To the reader: each result here is what a machine-learned model estimates the named functional would give, not a calculation or measurement. Some random noise has been added.

For a system consisting of a single Cr interstitial at the WSi2/SiGe(001) interface (remark: an idealized interface), the ML-estimated r2SCAN interfacial dopant segregation energy is -1.92 eV.
The ML-estimated r2SCAN value of the interfacial segregation energy (energy at the preferred interface site, taking the semiconductor interior as zero) for the N_i defect where Sc meets Ge(110) (remark: an idealized interface) is about -4.4 eV.
The ML-estimated r2SCAN functional places the solute segregation energy (energy with the dopant at its preferred interface site less that with it in the semiconductor) for the Ir/SiGe(110) heterointerface hosting substitutional Ga on the Si site (remark: an idealized interface) at -1.20 eV.
ML-estimated r2SCAN predicts the interface segregation energy (lowest-energy interface site minus semiconductor bulk site) for the Be-on-Si substitution where ScGa3 meets Si(110) (remark: an idealized interface) to be -2.70 eV.
The ML-estimated r2SCAN data give the dopant segregation energy for a substitutional S atom located at the Ge(001)/ZrGe2 boundary (remark: an idealized interface) as -2.75 eV.
With exchange and correlation described by ML-estimated r2SCAN, the solute segregation energy (energy with the dopant at its preferred interface site less that with it in the semiconductor) for Te on the Si sublattice at the junction of Ba and SiGe(110) (remark: an idealized interface) is -2.9 eV.
In this work, the interface segregation energy (lowest-energy interface site minus semiconductor bulk site) for an extra Ni atom between lattice sites in the interfacial region of Ni2In/Ge(110) (remark: an idealized interface) at the ML-estimated r2SCAN level is -2.31 eV.
The bulk-to-interface transfer energy (dopant energy at the best interface site minus that in the semiconductor) that ML-estimated r2SCAN assigns to the Ag interstitial at the boundary between SiGe(001) and a film of ScRh3 (relaxed from COD 2310176) (remark: an idealized interface) is -2.0 eV.
For a system consisting of the B_i defect at an interface site in the HfIr3/Si(001) stack (remark: an idealized interface), the ML-estimated r2SCAN interfacial segregation energy is about -3.1 eV.
The minimum segregation energy (interface minus semiconductor interior, at the most favourable site) that ML-estimated r2SCAN assigns to the S interstitial located at the Ge(110)/Be boundary (remark: an idealized interface) is -1.90 eV.
Result for the YC2/Si(110) heterointerface hosting Sb on a host lattice site (remark: an idealized interface), ML-estimated r2SCAN level, best-site segregation energy: about -1.4 eV.
The ML-estimated r2SCAN number for the interface segregation energy of an interface between LuSi (CrB type) and SiGe(001) containing Zn occupying one Si site (remark: an idealized interface) is -1.83 eV.
Estimated bulk-to-interface transfer energy (dopant energy at the best interface site minus that in the semiconductor) for one Zn atom in place of a host Si atom at the interface between ScGe and SiGe(001) (remark: an idealized interface) (ML-estimated r2SCAN): -1.8 eV.
Estimated dopant segregation energy (best interface site relative to the semiconductor interior, negative if the interface is preferred) for an interstitial Hf atom at the boundary between Si(001) and a film of CuAl2 (remark: an idealized interface) (ML-estimated r2SCAN): -2.9 eV.
If you need the segregation energy (minimum dopant energy over interface sites minus its energy within the semiconductor) for one B atom in an interstitial position where TiAl (L10) meets Si(001) (remark: an idealized interface), ML-estimated r2SCAN gives -3.7 eV.
